| compound | functional | remark | volumetric mass density [g cm⁻³] |
|---|---|---|---|
| a-Zn0.7In0.21Ta0.09O1.24 | ML-r2SCAN+rVV10 | a learned potential made the glass | 6.35 |
| a-Zr0.37Hf0.26Al0.23Si0.14OxNy (N/(N+O) = 0.37) | ML-r2SCAN+rVV10 | a learned potential made the glass | 6.00 |